Rough figures, taken from calculations and perturbed at random

Q: What does approximate HSE06 hybrid DFT give for the niobium–sulfur complex (NbHf–SO) in baddeleyite-type HfO2 (remark: a level of Nb_Hf–S_O may be missing)?
A: The binding energy for (Nb_Hf-S_O)^{5+} formed from Nb_Hf^{+} + S_O^{4+} (isolated defects minus complex) is -0.7 eV.